Compound, Functional, Interface energy [J/m²]
LaRh3 on CdZnTe2(110), ML-r2SCAN, -0.31